Approximate values: calculated results with some random noise added.

Modelling Ge on Si's site next to interstitial Cr in diamond cubic Si (Fd-3m) with approximate HSE06, one finds that the pair binding energy (energy released on pairing) for n-type limit, EF = Ec is about -0.1 eV.
The approximate r2SCAN pair binding energy (energy released on pairing) for Ca(Ga)^- + V(Ga)^3- → (Ca(Ga)–V(Ga))^4- for the (V(Ga)–Ca(Ga)) defect complex in beta-Ga2O3 (remark: Ca_Ga–v_Ga(-4) may not be converged; Ca_Ga–v_Ga can rearrange into a lower defect; v_Ga can rearrange into a lower defect) is -0.49 eV.
In approximate HSE06, the metastable (6+/5+) defect level below the bottom of the conduction band associated with the (Cl(O)–C(O)) defect complex in baddeleyite (O2Zr) (remark: a level of C_O–Cl_O may be missing) is about 2.73 eV.
The value we adopt for the approximate r2SCAN GB segregation energy at the energetically preferred site of Fe in Ta at 650 K is -0.89 eV.
The short answer is that the approximate HSE06 metastable (0/-) defect level below the bottom of the conduction band for Al on Zn's site next to interstitial O in InGaZnO4 (P2/m, an ordered alloy) is about 1.62 eV.
In the approximate HSE06 description of migration of the Sb interstitial in AlAs (singly negative) (remark: In r2SCAN a form with the displaced host atom further from the guest, or the host further rearranged, lies up to 0.6 eV below the lowest compact form), the 3D migration energy barrier Em is 0.88 eV.
Within the approximate HSE06 approximation, the ΔE (substituting for Ga in bulk GaN, relative to the main interface site) for Fe replacing Ga or In at the interface of In0.25Ga0.75N grown on GaN(0001) (2.85×10¹⁴ atoms/cm²) (remark: a nearly equal site gives another shift) takes the value 0.02 eV.
The entry for the Ge–vacancy pair moving on the Si sublattice in NiSi (Pnma, orthorhombic) records the approximate r2SCAN peak energy of the highest guest-atom jump as 0.32 eV.
As for the InP/InAs0.625P0.375 heterojunction, coherently strained to (001)-oriented InP, the conduction band offset of the second layer with respect to the first layer with approximate HSE06 + spin-orbit coupling comes out at -0.07 eV.
